Estimated by a model fitted to DFT

Formula	Method	Work of separation [J/m²]
cubic In₂O₃ (110)/cubic ZnAl₂O₄ (110) interface	ML-predicted r2SCAN+rVV10	1.8
cubic SrMg (111)/TaN (101̄0) (P6̄2m) interface	ML-predicted r2SCAN+rVV10	3.29
monoclinic CuAl (112̄)/B2 TiRe (110) interface	ML-predicted r2SCAN+rVV10	4.22
Pm-3m YAg(111) on Pm-3m ThRh3(111)	ML-predicted r2SCAN+rVV10	2.9